A fitted model's guesses for possibly hypothetical materials (not simulated directly):

TiTaInC (P-3m1, #164) by ML-r2SCAN meta-GGA => imaginary part of the dielectric constant due to interband transitions at 1.25 eV 26.2
KHf<sub>2</sub>W<sub>2</sub>N<sub>6</sub> (C2/m, #12) by ML-r2SCAN meta-GGA => imaginary part of the dielectric constant due to interband transitions at 1.25 eV 2.19
Hf12Ga3AuC4 (Amm2) by ML-r2SCAN meta-GGA => imaginary part of the dielectric constant due to interband transitions at 1.25 eV 23.2
Y<sub>3</sub>Pd<sub>12</sub>Bi (P4/mmm, #123) by ML-r2SCAN meta-GGA => imaginary part of the dielectric constant due to interband transitions at 1.25 eV 21.4
Tc<sub>3</sub>FeAl<sub>8</sub> (P4/mmm, #123) by ML-r2SCAN meta-GGA => imaginary part of the dielectric constant due to interband transitions at 1.25 eV 17.5
Sn<sub>5</sub>TeSe<sub>5</sub> (C2/m, #12) by ML-r2SCAN+rVV10 => imaginary part of the dielectric constant due to interband transitions at 1.25 eV 9.1
TiRhPtGa (P4mm, #99) by ML-r2SCAN meta-GGA => imaginary part of the dielectric constant due to interband transitions at 1.25 eV 27.2
CoIr<sub>3</sub> (Pmm2, #25) by ML-r2SCAN meta-GGA => imaginary part of the dielectric constant due to interband transitions at 1.25 eV 51.6
Cu<sub>2</sub>Au<sub>7</sub>Ga<sub>2</sub> (C2/m, #12) by ML-r2SCAN meta-GGA => imaginary part of the dielectric constant due to interband transitions at 1.25 eV 29.1
Cu<sub>6</sub>CrO<sub>8</sub>Cl (R-3m, #166) by ML-r2SCAN+U => imaginary part of the dielectric constant due to interband transitions at 1.25 eV 3.58
BaY4Ge2 (Cmmm) by ML-r2SCAN meta-GGA => imaginary part of the dielectric constant due to interband transitions at 1.25 eV 17.5
HfTa<sub>6</sub>TiGa<sub>4</sub>C<sub>4</sub> (P3m1, #156) by ML-r2SCAN meta-GGA => imaginary part of the dielectric constant due to interband transitions at 1.25 eV 27.0
Ca2Al6ZnB (R-3m, #166) by ML-r2SCAN meta-GGA => imaginary part of the dielectric constant due to interband transitions at 1.25 eV 30.6
Pd<sub>6</sub>Al (R-3m, #166) by ML-r2SCAN meta-GGA => imaginary part of the dielectric constant due to interband transitions at 1.25 eV 31.3
Ti3VAs4 (P63/mmc) by ML-r2SCAN meta-GGA => imaginary part of the dielectric constant due to interband transitions at 1.25 eV 27.5
MnNiAsP (Cm, #8) by ML-r2SCAN meta-GGA => imaginary part of the dielectric constant due to interband transitions at 1.25 eV 29.3